compound; symmetry; method; result
Tl2PbThSe4; P21; ML-r2SCAN; electronic permittivity by r2SCAN 9
triclinic HgNb₂O₆; P1̄; ML-r2SCAN; electronic permittivity by r2SCAN 5.1
monoclinic ScAlTiO₅; Cc; ML-r2SCAN+U and HSE06; electronic permittivity 4.1
YAg3Te3; R-3; ML-r2SCAN; electronic permittivity 10
triclinic K₃LiWO₅; P1̄; ML-HSE06; electronic permittivity 2.7
monoclinic BaCr₂SiO₆; C2/c; ML-HSE06; electronic permittivity 3.5
monoclinic Li₄PdIrO₆; Pc; ML-r2SCAN; electronic permittivity by r2SCAN 7.9
rhombohedral BaCa₂(PO₄)₂; R3̄; ML-r2SCAN; electronic permittivity 3.0
monoclinic Al₄Ge₃Te₄S₇; P2₁; ML-r2SCAN; electronic permittivity by r2SCAN 6.3
trigonal GdInSO₆; P3̄1c; ML-HSE06; electronic permittivity 3.6
orthorhombic SrAl₂O₄; Ama2; ML-r2SCAN; electronic permittivity 2.7
cubic Rb₂TlBO₃; P2₁3; ML-HSE06; electronic permittivity 3.0
orthorhombic CdHfO₃·H₂O; Amm2; ML-r2SCAN; electronic permittivity 3.7
orthorhombic DyCrWO₆; Pna2₁; ML-HSE06; electronic permittivity 4.8
orthorhombic Rb₁₆Hg₇ZnF₃₂; Pmmm; ML-HSE06, on the structure from r2SCAN; electronic permittivity in HSE06 2.2
cubic Ni₃B₇O₁₃I boracite; -; ML-r2SCAN+U and HSE06; electronic permittivity 3.6
Rb2LiTaSe4; Fddd; ML-HSE06; electronic permittivity 3.8
phase III Na₂SO₄; -; ML-HSE06, on the structure from r2SCAN+U; electronic permittivity 2.2
TlAgMgCdSe4; I-4; ML-r2SCAN; electronic permittivity by r2SCAN 7.9
orthorhombic NaYTi₁₅O₃₂; Pmm2; ML-B3LYP; electronic permittivity 4.2
monoclinic V₄Ti₅GeO₁₈; P2/c; ML-HSE06, on the structure from r2SCAN+U; electronic permittivity 5.6
Ca2InSbO6; Pc; ML-HSE06; electronic permittivity 3.6
trigonal Al₃InAg₂GeO₉; P3̄m1; ML-HSE06; electronic permittivity 3.5
ScNbO4; I41/a; ML-r2SCANh; electronic permittivity 4.9
cubic NdRhTe; F4̄3m; ML-r2SCAN and r2SCAN+rVV10; electronic permittivity 15
orthorhombic Sr₃LaV₂O₈; Amm2; ML-r2SCAN+U and HSE06; electronic permittivity 5.2
triclinic SrMgZnWN₄; P1̄; ML-r2SCAN; electronic permittivity 5.2
orthorhombic LaInS₃; Cmc2₁; ML-r2SCAN and r2SCAN+rVV10; electronic permittivity 6.1
monoclinic Al₂Bi₂O₇; P2₁/c; ML-r2SCAN; electronic permittivity by r2SCAN 5.1
orthorhombic Co₂GeO₄; Pnma; ML-HSE06; electronic permittivity 3.7
monoclinic C₄H₄N₈; P2₁/c; ML-r2SCAN; electronic permittivity by r2SCAN 3.0
monoclinic FeTa₂S₆; C2/m; ML-HSE06; electronic permittivity 13